Estimates for ideal, clean interfaces

P-4m2 AlInAs2(100) [zincblende (110)] on Pnma CaSnO3(010) | ML-estimated r2SCAN+rVV10 | ideal work of separation 1.55 J/m^2
tetragonal ZrH2(112)/monoclinic TaSb2(10-1) interface | ML-estimated r2SCAN+rVV10 | ideal work of separation 1.53 J/m^2
orthorhombic LaCrO3(100)/monoclinic ZrSe3(001) interface | ML-estimated r2SCAN+rVV10 | ideal work of separation 0.43 J/m^2
I-42d CuAlSe2(110) on C2/c BiO2(001) | ML-estimated r2SCAN+rVV10 | ideal work of separation 1.27 J/m^2